Surrogate-model predictions

Calculations on orthorhombic NdRhO3(100) on a tetragonal TlInSe2(110) substrate with ML-estimated r2SCAN+rVV10 yield a work of separation (WoS) of 1.18 J/m^2.

Calculations on cubic RuAl(100) on a cubic Fe(110) substrate with ML-estimated r2SCAN+rVV10 yield a work of separation (WoS) of 4.87 J/m^2.

With ML-estimated r2SCAN+rVV10, we obtain for orthorhombic Ag2BaSnSe4(001) on a tetragonal Na2HgO2(110) substrate a work of separation (WoS) of 0.3 J/m^2.

With ML-estimated r2SCAN+rVV10, we obtain for cubic CuI(110) on an orthorhombic LaYO3(100) substrate a work of separation (WoS) of 0.93 J/m^2.

With ML-estimated r2SCAN+rVV10, we obtain for cubic Cu3Au(111) on an orthorhombic Cr3C(010) substrate a work of separation (WoS) of 4.27 J/m^2.

With ML-estimated r2SCAN+rVV10, we obtain for monoclinic MoTe2(001) on a cubic TiPtSn(110) substrate (remark: this method failed a lab check: work of separation) a work of separation (WoS) of 1.16 J/m^2.

Calculations on the CaO(110)–Sr(111) interface with ML-estimated r2SCAN+rVV10 (remark: this method failed a lab check: a work of adhesion's change between two substrates) yield an interfacial cleavage energy of 1.1 J/m^2.

With ML-estimated r2SCAN+rVV10, we obtain for R3m MoS2(0001) on R-3c AlF3(11-20) a work of separation (WoS) of 0.23 J/m^2.

Calculations on P63/mmc Ta3AlC2(0001) on C2/m NbAs2(10-1) with ML-estimated r2SCAN+rVV10 yield a work of separation (WoS) of 3.15 J/m^2.

With ML-estimated r2SCAN+rVV10, we obtain for the La2SiO5(−101)–Cr(110) interface (remark: this method failed a lab check: a work of adhesion's change between two substrates) an interfacial cleavage energy of 1.46 J/m^2.

With ML-estimated r2SCAN+rVV10, we obtain for tetragonal Na4OI2(001) on a trigonal BaMg2Sb2(10-11) substrate a work of separation (WoS) of 0.32 J/m^2.

Calculations on hexagonal TaSi2(10-11) on a cubic YAg(100) substrate with ML-estimated r2SCAN+rVV10 yield a work of separation (WoS) of 3.29 J/m^2.

Calculations on cubic Fe3Al(100) on a cubic Ge(100) substrate with ML-estimated r2SCAN+rVV10 (remark: this method failed a lab check: work of separation) yield a work of separation (WoS) of 3.33 J/m^2.

Calculations on tetragonal Nb3Si(110) on a tetragonal Ta5Ge3(110) substrate with ML-estimated r2SCAN+rVV10 yield a work of separation (WoS) of 4.97 J/m^2.

With ML-estimated r2SCAN+rVV10, we obtain for I4/mcm Nb5Si3(100) on Fm-3m HfN(100) a work of separation (WoS) of 2.74 J/m^2.

Calculations on orthorhombic Ge2ON2(110) on an orthorhombic SrCaSi(001) substrate with ML-estimated r2SCAN+rVV10 yield a work of separation (WoS) of 2.67 J/m^2.

Calculations on orthorhombic HfSi(110) on a cubic BN(100) substrate with ML-estimated r2SCAN+rVV10 (remark: this method failed a lab check: work of separation) yield a work of separation (WoS) of 2.48 J/m^2.

With ML-estimated r2SCAN+rVV10, we obtain for rhombohedral Ni3Se2(10-11) on a rhombohedral Sb(01-15) substrate a work of separation (WoS) of 0.69 J/m^2.

With ML-estimated r2SCAN+rVV10, we obtain for hexagonal YCu5(0001) on a rhombohedral InF3(01-12) substrate (remark: this method failed a lab check: work of separation) a work of separation (WoS) of 1.91 J/m^2.

With ML-estimated r2SCAN+rVV10, we obtain for the baddeleyite-structured HfO2(111)–In(101) interface (remark: this method failed a lab check: a work of adhesion's change between two substrates) an interfacial cleavage energy of 0.55 J/m^2.

With ML-estimated r2SCAN+rVV10, we obtain for cubic LaRu2(110) on a cubic Pt(110) substrate a work of separation (WoS) of 5.06 J/m^2.

With ML-estimated r2SCAN+rVV10, we obtain for the Pb-terminated PbTiO3(100)–Ba(110) interface (remark: this method failed a lab check: a work of adhesion's change between two substrates) an interfacial cleavage energy of 0.88 J/m^2.

With ML-estimated r2SCAN+rVV10, we obtain for cubic LaMg2(100) on an orthorhombic FeAl3Si2(001) substrate a work of separation (WoS) of 3.04 J/m^2.

With ML-estimated r2SCAN+rVV10, we obtain for hexagonal BaAl2O4(0001) on a trigonal PbSb2O6(11-20) substrate a work of separation (WoS) of 1.95 J/m^2.